Estimated by a model fitted to DFT

Task: estimate the ML-estimated HSE06 result for a complex of interstitial Cu and interstitial Fe in α-Al2O3 [R-3c] (remark: shallow levels aren't counted).
Answer: position of the +4/+3 level above the VBM 2 eV

Q: What does ML-predicted HSE06 give for the Sn_Si-Mn_i pair in silicon (remark: shallow levels aren't counted)?
A: The +1/0 level, VBM-referenced is 1.03 eV.

Q: What does estimated HSE06 give for a missing O atom beside substitutional La on the Si sublattice in Si2N2O [Cmc21] (remark: shallow levels aren't counted)?
A: The transition level above valence band (+1/-1) is 2.94 eV.

Task: estimate the ML-predicted HSE06 result for the nearest-neighbour configuration of the Ag_Ga substitutional defect and the Zn-on-Ga substitution in ZB GaAs (remark: shallow levels aren't counted).
Answer: ε(-2/-3) − E_V 0.95 eV

Task: estimate the surrogate HSE06 result for the Ti_Ga substitutional defect with the Be_i defect as its nearest neighbour in wurtzite GaN (remark: shallow levels aren't counted).
Answer: (+2/+1) level measured from the valence band maximum 2.88 eV

Q: What does ML-estimated HSE06 give for the P_Ga-V_O complex in β-Ga2O3 [C2/m] (remark: shallow levels aren't counted)?
A: The ε(+2/0) referenced to the valence band edge is 3.49 eV.

Task: estimate the surrogate HSE06 result for a carbon atom occupying an oxygen site next to an iron interstitial in hexagonal La2O3 (remark: shallow levels aren't counted).
Answer: +5/+4 ionization level above the VBM 2.44 eV

Task: estimate the surrogate HSE06 result for the Ag_Si-Sn_Si complex in alpha-quartz SiO2 [P3221] (remark: shallow levels aren't counted).
Answer: transition level above valence band (-1/-2) 3.42 eV

Q: What does ML-estimated HSE06 give for carbon on the germanium site paired with a Pd_Ge substitution in Ge-I (remark: shallow levels aren't counted)?
A: The -1/-2 level, VBM-referenced is 0.73 eV.

Task: estimate the estimated HSE06 result for a nearest-neighbor pair of substitutional Ti on the Zr sublattice and Ni on the Zr site in monoclinic ZrO2 (remark: shallow levels aren't counted).
Answer: energy of the +1/0 transition above the valence band top 0.59 eV

Task: estimate the surrogate HSE06 result for the Ga_Al-Ta_Al pair in wurtzite AlN [P63mc] (remark: shallow levels aren't counted).
Answer: ε(-1/-2) − E_V 5.46 eV

Task: estimate the ML-HSE06 result for Lu on W's site next to P on Se's site in 2H-WSe2 (remark: shallow levels aren't counted).
Answer: ε(+1/0) above the valence band maximum 0.05 eV